# Approximate values from a learned model

| formula | space group | functional | plasma frequency [eV] |
|---|---|---|---|
| Cu2La5Ge | #55 | ML-DFT (r2SCAN) | 1.88 |
| FeZn4Au3Ca2 | #128 | ML-DFT (r2SCAN) | 3.73 |
| Ga2Zn2BaHo | #164 | ML-DFT (r2SCAN) | 3.48 |
| Pd2PrSi2 | #139 | ML-DFT (r2SCAN) | 5.40 |
| Al3Co3Ge | #166 | ML-DFT (r2SCAN) | 4.27 |
| TaSc2N | #166 | ML-DFT (r2SCAN) | 3.57 |
| Au8Co4TaY3 | #123 | ML-DFT (r2SCAN) | 2.89 |
| AuLa4Cl3 | #139 | ML-r2SCAN+rVV10 | 2.92 |
| Ba3Ca2RhAu2 | Pban | ML-DFT (r2SCAN) | 1.99 |
| V2Zr2C3 | #6 | ML-DFT (r2SCAN) | 2.87 |
| PdIr7Zn4Al12Zr4Hf8 | #164 | ML-DFT (r2SCAN) | 2.35 |
| BaSr3Ge2Ir | #148 | ML-DFT (r2SCAN) | 1.52 |
| RuRe2Al2C3 | #194 | ML-DFT (r2SCAN) | 3.35 |
| GaPd3Te6 | R3 | ML-r2SCAN+rVV10 | 2.87 |
| RuOs3CoMn4Ti5 | #2 | ML-DFT (r2SCAN) | 2.62 |
| AuPtMgSc | #216 | ML-DFT (r2SCAN) | 6.91 |